Machine-learning estimates, not calculations

{"formula": "P63/mmc Mg(10-10) on I-42d AgGaS2(101)", "xc": "surrogate r2SCAN+rVV10", "remark": "this method failed a lab check: work of separation", "work of separation [J m-2]": 1.41}
{"formula": "LiTl(111)/LiZn(110)", "xc": "surrogate r2SCAN+rVV10", "work of separation [J m-2]": 1.35}
{"formula": "Sr4As2O(001)/Ba2ZrS4(001)", "xc": "surrogate r2SCAN+rVV10", "work of separation [J m-2]": 1.14}
{"formula": "Ti9Se2(010)/cubic TaN(100)", "xc": "surrogate r2SCAN+rVV10", "work of separation [J m-2]": 2.36}
{"formula": "TaIrTe4(001)/tetragonal BaTiO3(100)", "xc": "surrogate r2SCAN+rVV10", "remark": "this method failed a lab check: work of separation", "work of separation [J m-2]": 0.45}
{"formula": "P4/nmm PaAs2(001) on P-62m TaN(11-20)", "xc": "surrogate r2SCAN+rVV10", "work of separation [J m-2]": 1.23}
{"formula": "Pm-3m FeRh(111) on P63mc ZnO(0001)A", "xc": "surrogate r2SCAN+rVV10", "remark": "this method failed a lab check: work of separation", "work of separation [J m-2]": 3.13}
{"formula": "B6P(10-11)/TmNiSb(100)", "xc": "surrogate r2SCAN+rVV10", "work of separation [J m-2]": 2.64}